Estimated by a model fitted to DFT

| Compound | Functional | Remark | Work of separation per unit area [J/m^2] |
|---|---|---|---|
| orthorhombic VB(010) grown on D8m W5Si3(100) | estimated r2SCAN+rVV10 | - | 3.6 |
| tetragonal CuAlSe2(101) grown on orthorhombic SrN6(113) | estimated r2SCAN+rVV10 | - | 0.7 |
| hexagonal Zr5Si3(10-10) grown on CuAu-type NbIr(100) | estimated r2SCAN+rVV10 | - | 5.2 |
| I41/a SrAu2O4(110) on P42/mnm GeO2(101) | estimated r2SCAN+rVV10 | - | 1.9 |
| tetragonal CuAl2(101) grown on hexagonal LiO(10-10) | estimated r2SCAN+rVV10 | this method failed a lab check: work of separation | 4.6 |
| orthorhombic PtSi(101) grown on cubic ZnSe(111)A | estimated r2SCAN+rVV10 | this method failed a lab check: work of separation | 1 |
| tetragonal Y2BiO2(001) grown on cubic CuCl(110) | estimated r2SCAN+rVV10 | this method failed a lab check: work of separation | 2 |
| tetragonal Mo3B2(100) grown on tetragonal Sr4P2O(001) | estimated r2SCAN+rVV10 | this method failed a lab check: work of separation | 2.2 |